Estimates from a network trained on simulations for real and hypothetical materials (not calculations).

[ML-HSE06] calcium tin oxide (Ca3SnO) (Pm-3m), Ho_{Ca} center (remark: further charges may be stable; 4f levels left out): charge-state transition level (+1/0) referenced to the VBM = 0.30 eV
[ML-r2SCAN+rVV10 with HSE06 band edges] CaHgBPSe6 (P-4m2), Hg_{i} center (remark: further charges may be stable): charge-state transition level (+1/0) referenced to the VBM = 1.26 eV
[ML-HSE06] HgGeS2 (Pmc21), S_{i} center (remark: further charges may be stable): charge-state transition level (+1/0) referenced to the VBM = 0.45 eV
[ML-HSE06] zinc tin nitride (ZnSnN2) (Pna21), N_{Sn} center (remark: further charges may be stable): charge-state transition level (+1/0) referenced to the VBM = 1.33 eV